Values estimated by a neural network for real and hypothetical materials (not simulated directly):

triclinic Y3Ba3P2S8 in P1, native yttrium interstitial (Y_{i}), in the growth limit that most favours this defect
functional: ML-r²SCAN with HSE06 band edges
remark: further charges may be stable
energy of defect formation with the Fermi level at the gap centre: 3.23 eV

Ga4Sb3P in I-42m, P vacancy, in the growth that favours it most
functional: ML-r²SCAN+rVV10 with HSE06 band edges
remark: further charges may be stable
energy of defect formation with the Fermi level at the gap centre: 2.17 eV

tetragonal ordered Ga0.75Al0.25P in I-42m, aluminum-on-gallium antisite (Al_{Ga}), in the growth limit that most favours this defect
functional: ML-r²SCAN+rVV10 with HSE06 band edges
remark: further charges may be stable
energy of defect formation with the Fermi level at the gap centre: 0.01 eV

Zn2GeS4 in I-42m, Ge on S's site, in the growth that favours it most
functional: ML-r²SCAN with HSE06 band edges
remark: further charges may be stable
energy of defect formation with the Fermi level at the gap centre: 2.48 eV

cubic Cd4Al6MoO16 in I-43m, indium-on-cadmium substitution (In_{Cd}), in the growth limit that most favours this defect
functional: ML-r²SCAN with HSE06 band edges
remark: further charges may be stable
energy of defect formation with the Fermi level at the gap centre: -0.14 eV

Sr3AlN3 in P63/m, C on N's site, in the growth that favours it most
functional: ML-r²SCAN with HSE06 band edges
remark: further charges may be stable
energy of defect formation with the Fermi level at the gap centre: 2.10 eV

hexagonal ZnTe in P63mc, holmium-on-zinc substitution (Ho_{Zn}), in the growth limit that most favours this defect
functional: ML-r²SCAN+rVV10 with HSE06 band edges
remark: further charges may be stable
energy of defect formation with the Fermi level at the gap centre: 1.59 eV

rhombohedral ordered LiTa0.125Nb0.875O3 in R3, titanium-on-tantalum substitution (Ti_{Ta})
functional: an ML model of the study of a defect (r²SCAN, against HSE06's band edges)
remark: further charges may be stable
E_f(defect) at EF = (EV + EC)/2 for the most favorable chemical potentials: 0.43 eV

rhombohedral ordered MgSe0.5S0.5 in R-3m, vanadium-on-magnesium substitution
functional: an ML model of the study of a defect (r²SCAN, against HSE06's band edges, with one trapped carrier's self-interaction removed)
remark: further charges may be stable
E_f(defect) at EF = (EV + EC)/2 for the most favorable chemical potentials: 0.39 eV

MgO in Fm-3m, N on O's site, in the growth that favours it most
functional: ML-r²SCAN with HSE06 band edges
remark: further charges may be stable
energy of defect formation with the Fermi level at the gap centre: 1.12 eV

Ba3Bi2 in Pnma, K on Ba's site, in the growth that favours it most
functional: ML-r²SCAN+rVV10 with HSE06 band edges
remark: further charges may be stable
energy of defect formation with the Fermi level at the gap centre: 0.34 eV

TmCu3I3Br3 in P-31m, interstitial H
functional: an ML model of the study of a defect (r²SCAN+rVV10, against HSE06's band edges)
remark: further charges may be stable
E_f(defect) at EF = (EV + EC)/2 for the most favorable chemical potentials: 1.23 eV